| Crystal | Space group | Case | Method | Remark | Result |
|---|---|---|---|---|---|
| B6 Ba2 Co2 Ni3 O16 | No. 148 | - | ML-r2SCAN+U and HSE06 | - | ε(0) 9.2 |
| Ba3Sr | P4/mmm | - | ML-PBEsol + spin-orbit coupling | - | ρ(300 K) 52 μΩ cm |
| high-temperature monoclinic bismuth orthophosphate | - | Ge_Bi, growth conditions most conducive to defect formation | ML-r2SCAN with HSE06 band edges | further charges may be stable | defect formation energy E^f for a mid-gap Fermi level 1.58 eV |
| Ba1 Pt1 Sr3 | No. 107 | (0 0 1)-oriented surface | an ML model of the study of adsorption in HSE06+D4 (starting from r2SCAN+rVV10's structures) | - | energy of adsorption of CO from the D4-corrected HSE06 hybrid functional -1.31 eV |
| Sc6Fe6CoRu3 | C2/c | - | ML-r²SCAN | - | estimated E_gap 0.00 eV |
| In0.75Ga0.25As/GaAs0.5Sb0.5 on AlAs(110) | - | - | ML-HSE06 + spin-orbit coupling | this method failed a lab check | CBO (second layer relative to the first layer) 0.55 eV |
| Ca3Al2FeSb4As4 | P3m1 | (0001) surface, from the bulk band edges | ML-r²SCAN | - | valence band maximum below the vacuum level 4.60 eV |
| Al8 Au1 | No. 139 | (1 1 0)-oriented surface | ML-r²SCAN | - | surface energy per unit area 0.95 J/m² |